Machine-learning estimates, not calculations

At the surrogate HSE06 level, a carbon atom occupying a nitrogen site beside an arsenic atom occupying a nitrogen site in wurtzite AlN (P63mc) shows a pair binding energy (As_N(0) + C_N(0) → As_N–C_N(0)) of 0.74 eV.

At the ML-estimated HSE06 level, a complex of nitrogen replacing a germanium atom and a K_i interstitial in diamond-cubic Ge (Fd-3m) shows a charge-conserving binding energy for N_Ge(-1) + K_i(+1) → N_Ge–K_i(0) of 1.01 eV.

According to ML-HSE06, N replacing an O atom next to an extra, interstitial Na atom in rutile TiO2 (P42/mnm) has a binding energy (positive if they attract) (N_O(+5) + Na_i(+1) → N_O–Na_i(+6)) of 0.03 eV.

At the estimated HSE06 level, Re at a site normally held by Si next to a single N interstitial in zircon-type HfSiO4 shows a neutral-state association energy of 2.87 eV.

According to ML-predicted HSE06, beryllium on the hafnium site paired with lutetium on the hafnium site in monoclinic HfO2 (P21/c) has an energy lowering upon pairing, Be_Hf(+1) + Lu_Hf(0) → Be_Hf–Lu_Hf(+1) of 1.22 eV.

According to estimated HSE06, Si at a site normally held by Zn paired with one Si atom in place of a host S atom at nearest-neighbour distance in zinc-blende ZnS has a binding energy (attraction positive) for Si_S(-1) + Si_Zn(+2) → Si_S–Si_Zn(+1) of 1.87 eV.

According to ML-HSE06, interstitial Mn next to interstitial N in 4H-SiC has a neutral binding energy of 2.38 eV.

At the surrogate HSE06 level, the 1NN complex of the Li_Al substitutional defect with substitutional Be on the Al site in α-Al2O3 shows a complex binding energy for total charge 0 of 0.93 eV.

According to estimated HSE06, a nearest-neighbor pair of zirconium substituting for gallium and yttrium on the gallium site in β-Ga2O3 has a binding energy (positive if they attract) (Y_Ga(0) + Zr_Ga(+1) → Y_Ga–Zr_Ga(+1)) of 0.07 eV.

At the ML-HSE06 level, the Li interstitial in the first coordination shell of interstitial Cr in zinc-blende GaAs shows a neutral-state association energy of 0.26 eV.

At the ML-HSE06 level, substitutional Ba on the Si site and a single Nb atom replacing Si on neighbouring sites in β-Si3N4 shows a defect-pair binding energy for Ba_Si(0) + Nb_Si(+1) → Ba_Si–Nb_Si(+1) of 0.98 eV.

At the estimated HSE06 level, Ga on Al's site next to Sb on La's site in rhombohedral LaAlO3 (R-3c) shows an energy lowering upon pairing, Ga_Al(0) + Sb_La(+2) → Ga_Al–Sb_La(+2) of 0.12 eV.

At the ML-estimated HSE06 level, a nearest-neighbor pair of an extra, interstitial Be atom and a vacancy on the N site in wurtzite GaN (P63mc) shows a complex binding energy with E_F at mid-gap of -0.4 eV.

At the ML-HSE06 level, the Re_Mg-Sr_Mg complex in MgO (Fm-3m) shows a binding energy of the neutral pair of 0.17 eV.

At the ML-estimated HSE06 level, a nearest-neighbor pair of an extra, interstitial hydrogen atom and an Ag_Si substitution in zinc-blende SiGe (an ordered alloy) shows a binding energy associated with Ag_Si(-1) + H_i(+1) → Ag_Si–H_i(0) of 1.01 eV.

According to ML-HSE06, Na on Zn's site next to Sb on Ga's site in crystalline InGaZnO4, with Ga and Zn ordered in rows has a binding energy for all-neutral constituents of 3.35 eV.

At the ML-predicted HSE06 level, the C_O-I_O pair in monoclinic ZrO2 (P21/c) shows a binding energy (positive if they attract) (C_O(0) + I_O(+1) → C_O–I_O(+1)) of 1.18 eV.

According to ML-estimated HSE06, B on Be's site next to Na on Be's site in wurtzite BeO has a complex binding energy, B_Be(-3) + Na_Be(-1) → B_Be–Na_Be(-4) of -1.07 eV.

According to ML-estimated HSE06, the Fe interstitial and the Cl_i defect side by side in silicon has a pair binding energy for a Fermi level at the conduction band's bottom of 0.7 eV.

According to surrogate HSE06, one O atom in an interstitial position immediately neighbouring a single Ti atom replacing La in hexagonal La2O3 (P-3m1) has a pair binding energy for a Fermi level at mid-gap of 1.09 eV.

At the surrogate HSE06 level, the Be_C-Bi_C complex in diamond (C) shows a binding energy of the neutral pair of 6.5 eV.

According to ML-estimated HSE06, Sc on Ti's site next to interstitial Co in tetragonal SrTiO3 has a neutral-state association energy of 3.14 eV.

According to ML-predicted HSE06, C on O's site next to Ga on O's site in α-SnO (P4/nmm) has a binding energy (positive if they attract) (Fermi level at the valence band's top) of 0.78 eV.

At the ML-estimated HSE06 level, a nearest-neighbor pair of a tungsten atom occupying an indium site and copper in place of one indium atom in zinc-blende InP shows an energy gain upon Cu_In(-1) + W_In(+2) → Cu_In–W_In(+1) of 1.46 eV.